Estimates from a network trained on simulations.

## KNi5As3 in Cmcm
ML-r²SCAN results
resistivity ρ at 300 K: 53 micro-ohm cm

## Sr3Au4Al4 in R3m
ML-r²SCAN results
resistivity ρ at 300 K: 45.3 micro-ohm cm

## MgRu6Si5 in Immm
ML-r²SCAN results
resistivity ρ at 300 K: 5.3 micro-ohm cm

## GeSiTe3 in R3m
ML-PBEsol + SOC results
resistivity ρ at 300 K: 51 micro-ohm cm

## LaZnGa in P6_3/mmc
ML-r²SCAN results
resistivity ρ at 300 K: 62 micro-ohm cm

## zirconium tin carbide (Zr2SnC) in P6_3/mmc
ML-r²SCAN results
resistivity ρ at 300 K: 16.6 micro-ohm cm

## Ba2ReCO3 in Immm
ML-PBEsol results
resistivity ρ at 300 K: 30.2 micro-ohm cm

## YNiAl3 in Pnma
ML-r²SCAN results
resistivity ρ at 300 K: 23.6 micro-ohm cm

## Ir2PdSn4 in R-3m
ML-r²SCAN results
resistivity ρ at 300 K: 16.1 micro-ohm cm

## CaPtSi3 in I4mm
ML-PBEsol + SOC results
resistivity ρ at 300 K: 23.0 micro-ohm cm

## Y2Ag in Pnma
ML-r²SCAN results
resistivity ρ at 300 K: 104 micro-ohm cm

## chromium mononitride (CrN) in P-6m2
ML-r²SCAN results
resistivity ρ at 300 K: 24.2 micro-ohm cm

## La18Te5 in P-1
ML-PBEsol results
resistivity ρ at 300 K: 231 micro-ohm cm

## Pd2PtB in Amm2
ML-r²SCAN results
resistivity ρ at 300 K: 9.3 micro-ohm cm

## Ba2ZnFe4Ag3Pd10 in Fmmm
ML-r²SCAN results
resistivity ρ at 300 K: 21.9 micro-ohm cm

## Nb2PdC in P6_3/mmc
ML-r²SCAN results
resistivity ρ at 300 K: 37.0 micro-ohm cm